formula & space group & system & method & remark & result \\
\hline
GeO2 & P2_1/c, monoclinic & C-for-Ge substitution & ML-r2SCAN with HSE06 band edges & further charges may be stable & (−/0) charge transition level above the VBM 4.06 eV \\
Co5Ga3Ge2 & Cmcm, orthorhombic & neutral Co monovacancy, μ_Co at the Co-rich limit & ML-r²SCAN & - & formation energy 0.24 eV \\
a-(ZrO2)0.48(HfO2)0.43(PbO)0.09 & - & - & ML-r2SCAN+rVV10 & a learned potential made the glass & Young's modulus 128 GPa \\
LaBaSn2 & Cmcm & - & ML-PBEsol with spin–orbit coupling & - & bulk resistivity at room temperature 97 μΩ cm \\
a-Si0.85Mg0.15O1.345N0.336 & - & - & ML-r²SCAN & a learned potential made the glass & predicted electronic gap counting tail states 3.79 eV \\
Cu2HgIn2S5 & Cm, monoclinic & N-for-S substitution & ML-HSE06 & further charges may be stable & (−/0) charge transition level above the VBM 0.02 eV \\
Na2LiGaSb2 & Ibam & - & ML-r2SCAN+rVV10 & - & hole mass 0.47 m_e \\
a-Hf0.6B0.4O1.1N0.47/InAlAs2 gate stack & - & - & ML-r2SCAN with hybrid band edges & a learned potential made the glass; this method failed a lab check & CBO (Hf0.6B0.4O1.1N0.47 − InAlAs2) 1.68 eV \\
Zr3Ga2 on ZnO(0001) & - & - & ML-r2SCAN with HSE06 band edges & this method failed a lab check & φBn -0.65 eV \\
HfCuGa2 & Cmcm, orthorhombic & - & ML-r²SCAN & - & modulus of rigidity 70 GPa \\
MnZrF6 & R-3, rhombohedral & - & ML-r2SCAN+U & without LO-TO splitting & ω_max(Γ) 630 cm^-1 \\
orthorhombic HfGe2 (001) on rhombohedral MgCN2 (11-20) & - & - & ML-r2SCAN+rVV10 with HSE06 band edges & this method failed a lab check & φBn 2.48 eV \\